# A fitted model's guesses for known or invented materials (not first-principles results)

* FrKMnBr4 in P21/m: ML-r2SCAN+rVV10 electron effective mass m* 0.41 m_e
* ordered Rb0.5K0.5CaCl4 in C2/m, No. 12: ML-r2SCAN+U+rVV10 electron effective mass m* 6.5 m_e
* BiTeO4F in C2/m, No. 12: ML-r2SCAN meta-GGA electron effective mass m* 0.82 m_e
* FrInS2 in P3, No. 143: ML-r2SCAN+rVV10 electron effective mass m* 0.30 m_e
* BaNpSbTe3 in Pnma, No. 62: ML-r2SCAN+rVV10 electron effective mass m* 0.44 m_e
* YFe3CoAu2O9 in R-3c, No. 167: ML-r2SCAN+U electron effective mass m* 3.2 m_e
* LaCd2NiPb4Cl13 in C222_1, No. 20: ML-r2SCAN+rVV10 electron effective mass m* 6.9 m_e
* C22H24S2 in P-1, No. 2: ML-r2SCAN+rVV10 electron effective mass m* 3.9 m_e
* K3SrUTi2Te8 in P1: ML-r2SCAN+rVV10 electron effective mass m* 3.0 m_e
* ordered Ba3Sr0.5Ca0.5Ta2O9 in P-1, No. 2: ML-r2SCAN meta-GGA electron effective mass m* 1.00 m_e
* Na2SrHgAs2 in Pmc2_1, No. 26: ML-r2SCAN+rVV10 electron effective mass m* 0.082 m_e
* Ag5AuBr4Cl2 in P-1, No. 2: ML-r2SCAN meta-GGA electron effective mass m* 0.39 m_e
* CoPbTi2O6 in Amm2: ML-r2SCAN meta-GGA electron effective mass m* 1.94 m_e
* Na2Cr2SnTe6 in C2/m: ML-r2SCAN meta-GGA electron effective mass m* 1.10 m_e
* Mg2BN2Br in R-3m, No. 166: ML-r2SCAN meta-GGA electron effective mass m* 0.36 m_e
* SrRhF5 in C2/c: ML-r2SCAN meta-GGA electron effective mass m* 2.00 m_e
* C36H28N2NiO2 in P-1: ML-r2SCAN+U electron effective mass m* 7.6 m_e
* KSbCuBr6 in C2, No. 5: ML-r2SCAN+rVV10 electron effective mass m* 13.1 m_e
* GdNb7Ge3O23 in P2_1/c, No. 14: ML-r2SCAN meta-GGA electron effective mass m* 4.1 m_e
* K2AgNbSe4 in Fddd, No. 70: ML-r2SCAN+rVV10 electron effective mass m* 2.30 m_e
* HfZr2Te3H3I3 in P-1: ML-r2SCAN+rVV10 electron effective mass m* 0.93 m_e
* K3RbLi8H12S12 in C2/c, No. 15: ML-r2SCAN meta-GGA electron effective mass m* 0.64 m_e
* Na2LaSb4O12Br in R-3, No. 148: ML-r2SCAN+rVV10 electron effective mass m* 0.43 m_e
* FrNiAgPd2O5 in Cmmm, No. 65: ML-r2SCAN+U electron effective mass m* 2.07 m_e